# Surrogate-model predictions for real and hypothetical materials (not first-principles results)

Q: What does ML-DFT (r2SCAN) give for crystalline Zr3WN4 deposited on HfO2 (remark: a learned potential made the glass; this method failed a lab check)?
A: The effective work function is 3.95 eV.